All values below are estimates from a machine-learned model of what the named method would give, not calculations or measurements. Some random noise has been added.

With estimated HSE06, the sequential binding energy (energy with which the preformed neutral cluster holds one further neutral interstitial) for Ge containing the Ta_i defect attached to a cluster of three Be substituted next to a vacancy is about 2.7 eV.
The table lists the estimated HSE06 binding energy (neutral pair relative to its separate neutral parts, positive if bound) for germanium containing Ni at an interstitial site and interstitial Al as nearest neighbours as about 1.1 eV.
If estimated HSE06 is used for a complex of one vacancy and one C and one Zn on adjoining lattice sites in Si, the resulting full dissociation energy (cost of separating the cluster into a vacancy and individual dopants, all neutral) is 2.2 eV.
The short answer is that the estimated HSE06 neutral-pair binding energy for a pair of adjacent defects in silicon comprising the Zr-on-Si substitution and a single Al interstitial is 1.5 eV.
If you need the pair dissociation energy (energy needed to split the neutral pair into isolated neutral defects) for a complex of a single Y atom replacing Ge and a single Li atom replacing Ge at nearest-neighbour separation in germanium, estimated HSE06 gives 3.16 eV.
The short answer is that the estimated HSE06 pair binding energy (energy of the isolated neutral defects minus that of the neutral pair) for Sc substituting for Si as a nearest neighbour of the F-on-Ge substitution in SiGe, ordered as zinc blende (the real alloy is random) is about 3.6 eV.
With estimated HSE06, the association energy (energy released on pairing, with all species neutral) for substitutional Be as a nearest neighbour of one Se atom in place of a host Ge atom in Ge is 1.90 eV.
Checked the estimated HSE06 binding energy for a pair of adjacent defects in SiGe (F-43m) comprising a single Co atom replacing Ge and Na at a site normally held by Si (remark: all defects neutral) and got 1.47 eV.
Q: What is the estimated HSE06 neutral-pair binding energy (positive when the pair is more stable than its separate neutral parts) for the Na_Si substitutional defect next to a single N interstitial in SiGe? A: 1.36 eV.
Within the estimated HSE06 approximation, the pair binding strength (energy by which the neutral pair lies below its separate neutral constituents) for a single Nb interstitial paired with the O interstitial at nearest-neighbour distance in silicon takes the value 0.58 eV.
As for a defect pair in Si with substitutional Cu on the Si site next to interstitial Mn, the defect binding energy (pair and separate parts all uncharged, positive means bound) with estimated HSE06 comes out at 2.09 eV.
